Estimates, from a fitted model

For each compound: ML-estimated thermal conductivity [W/(m K)]; ML-estimated Debye θ [kelvins]
TiBeSe3 = 1.81 260
MnSb0.8As0.2 = 7.8 250
TaCoGe = 7.9 410
WI6 = 0.85 100
NaYSe2 = 3.12 270
CsLuSe2O8 = 1.94 240
Li2HfSe3 = 1.37 240
Be0.05Zn0.95O = 17.5 440
CsGaCdTe3 = 0.60 130
ZnSiSb2 = 12.8 280
Ca0.29Sr0.71F2 = 3.67 400
Pt2Ru = 86 360
RbLu(WO4)2 = 2.71 290
Zn0.93Hg0.07Se = 3.91 260
Si2O5 = 7.7 560
Na2AgLuCl6 = 0.61 180